Estimated by a model fitted to DFT

surrogate r2SCAN+rVV10 gives NiAl(110) with a Co<sub>2</sub>FeAl(110) overlayer a work of separation per unit area of 4.64 J m-2.
surrogate r2SCAN+rVV10 gives Fm-3m Pd(111) on Im-3m Na(110) a work of separation per unit area of 1.97 J m-2.
surrogate r2SCAN+rVV10 gives Fm-3m DyH2(111) on Fm-3m Pd(111) a work of separation per unit area of 3.36 J m-2.
surrogate r2SCAN+rVV10 predicts that P4/mmm NbIr(100) on Pnma Ca3AsN(100) (remark: this method failed a lab check: work of separation) has a work of separation per unit area of 2.47 J m-2.
surrogate r2SCAN+rVV10 gives Rb<sub>2</sub>ZnCl<sub>4</sub>(001) with a HfIr<sub>3</sub>(110) overlayer (remark: this method failed a lab check: work of separation) a work of separation per unit area of 0.8 J m-2.
surrogate r2SCAN+rVV10 predicts that P-3m1 HfTe2(0001) on Fm-3m Ag(100) has a work of separation per unit area of 0.86 J m-2.
surrogate r2SCAN+rVV10 predicts that HoTl(100) with a NiSi(111) overlayer has a work of separation per unit area of 3.55 J m-2.
surrogate r2SCAN+rVV10 gives the SrMoO<sub>3</sub>(110)–Al(111) interface (remark: this method has passed no lab check, and failed one on pairs that react) an interface separation energy of 1.67 J m-2.
surrogate r2SCAN+rVV10 gives Pnnm PtGe2(101) on Fm-3m KCl(110) (remark: this method failed a lab check: work of separation) a work of separation per unit area of 0.4 J m-2.
surrogate r2SCAN+rVV10 gives ilmenite-type CaSnO<sub>3</sub>(10-14) with an AlAs(110) overlayer a work of separation per unit area of 1.9 J m-2.
surrogate r2SCAN+rVV10 gives Mg<sub>2</sub>Si(110) with a TiO<sub>2</sub>(110) [P4<sub>2</sub>/mnm] overlayer a work of separation per unit area of 1.74 J m-2.
surrogate r2SCAN+rVV10 gives Hf<sub>2</sub>Si(101) with an YPd<sub>3</sub>(100) overlayer a work of separation per unit area of 3.91 J m-2.
surrogate r2SCAN+rVV10 gives Ti<sub>3</sub>InN(100) with a PdCoO<sub>2</sub>(0001) overlayer a work of separation per unit area of 5.23 J m-2.
surrogate r2SCAN+rVV10 predicts that hexagonal C(0001) with a BaMoO<sub>3</sub>(111) overlayer has a work of separation per unit area of 1.38 J m-2.
surrogate r2SCAN+rVV10 gives Co<sub>2</sub>Al<sub>9</sub>(001) with a ScAs(100) overlayer a work of separation per unit area of 1.85 J m-2.
surrogate r2SCAN+rVV10 gives NbGa<sub>3</sub>(001) with a TaTe<sub>2</sub>(20-1) overlayer a work of separation per unit area of 0.99 J m-2.
surrogate r2SCAN+rVV10 predicts that cubic C(100) with a NdCd(100) overlayer (remark: this method failed a lab check: work of separation) has a work of separation per unit area of 4.53 J m-2.
surrogate r2SCAN+rVV10 gives AuSn(0001) with a Ti<sub>3</sub>O(0001) overlayer a work of separation per unit area of 3.62 J m-2.
surrogate r2SCAN+rVV10 gives trigonal Pr<sub>2</sub>O<sub>3</sub>(0001) with an In(101) overlayer (remark: this method failed a lab check: work of separation) a work of separation per unit area of 0.75 J m-2.
surrogate r2SCAN+rVV10 predicts that CdP<sub>2</sub>(010) with a TiAl<sub>3</sub>(112) overlayer (remark: this method failed a lab check: work of separation) has a work of separation per unit area of 1.36 J m-2.
surrogate r2SCAN+rVV10 gives RhTe(10-10) with a hexagonal NbN(10-12) overlayer a work of separation per unit area of 3.1 J m-2.
surrogate r2SCAN+rVV10 gives the NbSi<sub>2</sub>(0001)–Ca(001) interface (remark: this method has passed no lab check, and failed one on pairs that react) an interface separation energy of 1.93 J m-2.
surrogate r2SCAN+rVV10 gives Pbcn Mo2C(101) on Fm-3m Mg2Si(110) (remark: this method failed a lab check: work of separation) a work of separation per unit area of 2.65 J m-2.
surrogate r2SCAN+rVV10 gives YPt<sub>2</sub>(100) with a BaMoO<sub>3</sub>(100) overlayer a work of separation per unit area of 2.68 J m-2.
surrogate r2SCAN+rVV10 gives cubic GeTe(111) with a Rb<sub>2</sub>S<sub>3</sub>(110) overlayer a work of separation per unit area of 0.45 J m-2.
surrogate r2SCAN+rVV10 gives the Ti-terminated Ti<sub>2</sub>AlC(0001)–Sr(111) interface (remark: this method has passed no lab check, and failed one on pairs that react) an interface separation energy of 1.91 J m-2.
surrogate r2SCAN+rVV10 gives Pnma BaCO3(001) on Pnma SrCaSn(100) a work of separation per unit area of 1.02 J m-2.
surrogate r2SCAN+rVV10 gives NiSi<sub>2</sub>(111) with a Ru<sub>5</sub>Si<sub>3</sub>(010) overlayer a work of separation per unit area of 3.51 J m-2.
surrogate r2SCAN+rVV10 predicts that cubic ZnS(111)B with a Sr<sub>3</sub>GaN<sub>3</sub>(0001) overlayer has a work of separation per unit area of 1.39 J m-2.
surrogate r2SCAN+rVV10 predicts that P-31c Ti6O(10-10) on Pm-3m TmTl(111) has a work of separation per unit area of 3.03 J m-2.
surrogate r2SCAN+rVV10 gives TiW(100) [bcc (100)] with a HfH<sub>2</sub>(112) overlayer a work of separation per unit area of 3.72 J m-2.
surrogate r2SCAN+rVV10 gives Fm-3m CoSi2(111) on P-6m2 MoC(11-20) a work of separation per unit area of 3.42 J m-2.